Estimates from a network trained on simulations for known or invented materials (not first-principles results).

crystal	method	Φ_Bn [eV]
Cu(001) on an YOF(0001) substrate	ML-r2SCAN+rVV10 with HSE06 band edges	3.02
Fe(110) on a corundum-structured In2O3(0001) substrate	ML-r2SCAN+rVV10 with HSE06 band edges	-0.62